glassy Al₂₄Si₁₀.₂Hf₅.₁O₄₈.₅N₁₂.₁ | ML-r²SCAN+rVV10 (remark: a learned potential made the glass) | ΔE_form -2.79 eV/atom
orthorhombic Ag2 Ge1 S4 Sr1 (space group Ama2), antisite Sr on the Ge sublattice | ML-HSE06 hybrid DFT (remark: further charges may be stable) | acceptor level (0/-) above E_v 0.29 eV
monoclinic Pr₂ScGaO₆ (praseodymium scandium gallium oxide) (space group P2₁/c) | ML-r2SCAN meta-GGA | average electron effective mass 1.80 m0
Pr2Ti3O9 (space group Pnma), Ti migration by the vacancy mechanism, charge: 3, path: the easiest | ML-r²SCAN on a learned potential's paths | E_mig 2.38 eV
film of Ta₂GaC(0001) on Sb₂S₃(100) | ML-r²SCAN+rVV10 with HSE06 band edges (remark: this method failed a lab check) | φ_Bn 1.03 eV
a-Sr₀.₈Hf₀.₂O₁.₂ on Si | ML-r²SCAN with hybrid band edges (remark: a learned potential made the glass; this method failed a lab check) | CBO (Sr₀.₈Hf₀.₂O₁.₂ − Si) 1.10 eV
Sc6Mg5Al (space group Cmmm) | ML-r2SCAN meta-GGA | enthalpy of formation -0.12 eV/atom
rhombohedral KMgVO₄ (potassium magnesium vanadium oxide) (space group R3̄), Br replacing O | ML-r²SCAN with HSE06 band edges (remark: further charges may be stable) | donor level (+/0) above E_v 3.25 eV